Surrogate-model predictions

* film of NiS(10-11) on WC(10-11): ML-predicted r2SCAN+rVV10 work of separation 3.18 J/m2
* film of RbAlF4(001) on Y2Ti2O7(100): ML-predicted r2SCAN+rVV10 work of separation 0.23 J/m2
* P63/mmc NbSe2(0001) on F-43m TiNiSn(100): ML-predicted r2SCAN+rVV10 (remark: this method failed a lab check: work of separation) work of separation 1.57 J/m2
* Pm-3m CoAl(110) on Pm-3m FeNi3(100): ML-predicted r2SCAN+rVV10 work of separation 4.51 J/m2